Surrogate-model predictions for real and hypothetical materials.

Au17Ba4O17 in R-3m was studied in ML-r²SCAN+rVV10, where its formation enthalpy equals -0.8 eV atom⁻¹.
CuIrO3 in Im-3 was studied in ML-DFT (r2SCAN), where its shear modulus equals 77 GPa.